Machine-learned estimates follow: all values approximate what the named method would give, and none is a calculation or measurement. Some random noise has been added.

Using ML-r2SCAN meta-GGA, we find that the solute segregation energy (energy with the dopant at its preferred interface site less that with it in the semiconductor) for interstitial Au at the HfN (rock salt)/Si (111) interface (remark: an idealized interface) is about -2.5 eV.
The interfacial dopant segregation energy obtained with ML-r2SCAN meta-GGA for the Sc interstitial at the buried interface of Li-covered Si (100) (remark: an idealized interface) is -0.53 eV.
The short answer is that the ML-HSE06 hybrid DFT binding energy (positive if they attract) (between neutral defects) for a complex of substitutional Bi and substitutional Si in diamond-cubic germanium (Fd-3m) is -0.1 eV.
The work of separation after relaxation for CoAl (110) bonded to Mo-ended Mo3Si (001) with Cl at a dose of 3.5e14 cm^-2 in between (remark: not checked against measurements), according to ML-r2SCAN meta-GGA, is 0.9 J/m2.
With the ML-HSE06 hybrid DFT functional, the binding energy (positive if they attract) (between neutral defects) for a F dopant on a Ge site adjacent to a Na dopant on a Ge site in zinc-blende Si0.5Ge0.5 (F-43m, ordered alloy structure) works out to 3.3 eV.
Turning to the interface between Ag (111) and B-ended VB2 (0001) containing Mg at an areal density of 1.9 nm^-2 (remark: this method has passed no lab check, and failed one on pairs that react), the ML-r2SCAN+rVV10 work of adhesion (energy per area to part the interface into relaxed surfaces, leaving the impurity where the energy is lower) amounts to 1.7 J/m2.
The dopant segregation energy (best interface site relative to the semiconductor interior, negative if the interface is preferred) for the Pt interstitial in the interfacial region of Ti2Cu3/Si (100) (remark: an idealized interface), according to ML-r2SCAN meta-GGA, is -3.1 eV.
The minimum segregation energy (interface minus semiconductor interior, at the most favourable site) that ML-r2SCAN meta-GGA assigns to the Be-on-Si substitution in the interfacial region of Ti2AlN/Si (100) (remark: an idealized interface) is -2.30 eV.
Our ML-HSE06 hybrid DFT estimate of the binding energy (positive if they attract) (between neutral defects) for the Cr_i-F_O complex in α-quartz GeO2 is about 0.2 eV.
Within the ML-r2SCAN meta-GGA approximation, the segregation energy (energy change on moving the dopant from inside the semiconductor to its most stable interface site) for a substitutional Bi atom located at the SiGe (110)/V (bcc) boundary (remark: an idealized interface) takes the value -0.7 eV.
Property: binding energy (neutral pair from neutral constituents, isolated defects minus complex); system: the Sc_{Ga}–Va_{O} pair in beta-Ga₂O₃ (C2/m, No. 12); ML-HSE06 hybrid DFT value: -0.5 eV.
The predicted binding energy (positive if they attract) (between neutral defects) for a vacancy of Ge next to Be on Ge's site in diamond-cubic Ge (Fd-3m), using ML-HSE06 hybrid DFT, is about 0.78 eV.
Entry for Cr on Ge's site next to interstitial Pd in diamond-cubic Ge (Fd-3m): ML-HSE06 hybrid DFT E_bind for neutral defects (> 0 is attractive) = 1.4 eV.
The ML-r2SCAN meta-GGA number for the relaxed work of separation (cost per unit area of detaching the film, with the impurity on the more favourable face) of a film of Ag (001) on Ti-ended Ti5Si3 (0001) with a sheet density of 5.2e14 Cl atoms per cm² at the interface (remark: not checked against measurements) is 0.56 J/m2.
Result for Ag (111) deposited over Cl impurities at 2.3e14 cm⁻² on YF3 (001) (remark: not checked against measurements), ML-r2SCAN meta-GGA level, relaxed separation work: about 0.3 J/m2.
ML-r2SCAN meta-GGA puts the segregation energy (dopant energy at the best interface site minus that inside the semiconductor) for B substituting for Ge at the CaSi/Ge (100) interface (remark: an idealized interface) at about -0.48 eV.
The entry for Mn on Si's site next to Ti on Si's site in diamond cubic Si (Fd-3m) records the ML-HSE06 hybrid DFT binding energy (positive if they attract) (between neutral defects) as about 1.4 eV.
